Estimates for ideal, clean interfaces

ML-predicted r2SCAN+rVV10 run on K2PtCl4 (111) deposited on MgGeN2 (100) finished: work of separation = 0.7 J/m²
ML-predicted r2SCAN+rVV10 run on CuPd (110) on a C-terminated Ti3AlC (001) (antiperovskite structure) substrate (remark: this method has passed no lab check, and failed one on pairs that react) finished: work of separation = 3.4 J/m²
ML-predicted r2SCAN+rVV10 run on Ce (111) on a MgO (001) (rock salt structure) substrate (remark: this method failed a lab check: a work of adhesion's change between two substrates) finished: work of separation = 0.9 J/m²
ML-predicted r2SCAN+rVV10 run on P213 CoSi(111) on C2/m NbTe2(20-1) finished: work of separation = 2 J/m²
ML-predicted r2SCAN+rVV10 run on monoclinic MoO2 (10-1) deposited on trigonal GeO2 (10-10) (remark: this method failed a lab check: work of separation) finished: work of separation = 3.1 J/m²
ML-predicted r2SCAN+rVV10 run on TiO (20-1) deposited on Nb (100) finished: work of separation = 2.9 J/m²
ML-predicted r2SCAN+rVV10 run on P6/mmm HfB2(10-11) on F-43m AlSb(111)B (remark: this method failed a lab check: work of separation) finished: work of separation = 1.7 J/m²
ML-predicted r2SCAN+rVV10 run on Ni (110) deposited on Zr5Si3 (10-10) finished: work of separation = 4.3 J/m²
ML-predicted r2SCAN+rVV10 run on Na3Sb (0001) deposited on hexagonal GaN (10-10) finished: work of separation = 0.9 J/m²
ML-predicted r2SCAN+rVV10 run on DyH2 (110) deposited on VRh3 (100) finished: work of separation = 2.9 J/m²
ML-predicted r2SCAN+rVV10 run on P63/mcm Hf5Si3(10-10) on F-43m CuCl(110) (remark: this method failed a lab check: work of separation) finished: work of separation = 2.6 J/m²
ML-predicted r2SCAN+rVV10 run on Na (110) deposited on RuB2 (110) finished: work of separation = 2 J/m²
ML-predicted r2SCAN+rVV10 run on MgB2 (10-11) deposited on SnTe (110) (remark: this method failed a lab check: work of separation) finished: work of separation = 1.2 J/m²
ML-predicted r2SCAN+rVV10 run on Fm-3m ScSe(100) on P-43m Cu3TaSe4(100) (remark: this method failed a lab check: work of separation) finished: work of separation = 1.2 J/m²
ML-predicted r2SCAN+rVV10 run on Fm-3m Ag(100) on P213 ZrOS(100) (remark: this method failed a lab check: work of separation) finished: work of separation = 1.2 J/m²
ML-predicted r2SCAN+rVV10 run on Sc5Si3 (10-10) deposited on tetragonal YSi2 (001) finished: work of separation = 2.7 J/m²